Estimates for ideal, clean interfaces

the interface between zinc(0001) and zirconia(111) (baddeleyite structure) was studied in ML-predicted r2SCAN+rVV10 (remark: this method failed a lab check: a work of adhesion's change between two substrates), where its separation work equals 0.75 J m-2.

P6422 TaSi2(10-10) on P-3m1 NiTe2(0001) was studied in ML-predicted r2SCAN+rVV10, where its ideal work of separation (W_sep) equals 1.72 J m-2.